Rough figures, taken from calculations and perturbed at random.

For SnS on BiClTe, we find the approximate r2SCAN+rVV10 with HSE06 band edges conduction band step from BiClTe to SnS to be 1.4 eV.
The energy of segregation per defect obtained with approximate r2SCAN (Ansatz, relaxing) for a vacancy-containing (21-30) GB in Ru (tight site vacant) is -3.11 eV.
The association energy (Li_Mg[0] + N_O[3+] → (Li_Mg–N_O)[3+], positive means attraction) that approximate HSE assigns to the lithium-nitrogen pair (LiMg–NO) in periclase (magnesium monoxide) is 3.96 eV.
The approximate r²SCAN value of the rigid work of separation for a-ZrO2 covered by FeRu (remark: a learned potential made the glass) is about 2.51 J/m².
Property: interfacial segregation energy (Si bulk reference); system: O as an interstitial at the interface of Si0.5Ge0.5 on Si(001) (0.84×10¹⁴ per cm²) (remark: the alloy is an ordered stand-in); approximate r²SCAN value: about -0.08 eV.
Property: trap level E_t − E_v (1−/2−); system: the oxygen-oxygen pair (ON–ON) in h-boron nitride (remark: the host may rearrange around O_N–O_N(-2)); approximate HSE value: about 4.85 eV.
The trap level E_t − E_v (0/1−) for the hafnium-sulfur pair (HfAl–SN) in wurtzite aluminium nitride (P6_3mc) (remark: at or just beyond a band edge in HSE06), according to approximate r²SCAN, is about 5.44 eV.
